# Surrogate-model predictions for real and hypothetical materials

We ran ML-r2SCAN meta-GGA on amorphous Ti39H61 at 1.725 g/cm³ (remark: a learned potential made the glass) and found that its static dielectric constant is 14.5.

When amorphous Mo58B32La10 oxynitride with 24% N is calculated with ML-r2SCAN meta-GGA (remark: a learned potential made the glass), the static dielectric constant is 14.8.